## PaMgLiF₈ [I4̄, no. 82]
ML-DFT-HSE06 results
estimated E_gap: 6.58 eV

## Cd₁₄GeS₁₆ [I4̄2m, no. 121]
ML-DFT-HSE06 results
estimated E_gap: 2.05 eV

## In₂MnCl₄ [Pbam, no. 55]
ML-DFT-HSE06 results
estimated E_gap: 2.45 eV

## V₉Co₂S₆ [Fmmm, no. 69]
ML-DFT-HSE06 results
estimated E_gap: 0.00 eV

## ULiCsCl₆ [P312, no. 149]
ML-DFT-HSE06 results
estimated E_gap: 3.34 eV

## Cu₂CoFe₃As₆O₂₄ [R3, no. 146]
ML-DFT-HSE06 results
estimated E_gap: 1.32 eV

## Ti₄CaK₆Br₆F₁₈ [P1̄, no. 2]
ML-DFT-HSE06 results
estimated E_gap: 3.49 eV

## Ta₂MnSrC₄ [Cmcm, no. 63]
ML-DFT-HSE06 results
estimated E_gap: 0.00 eV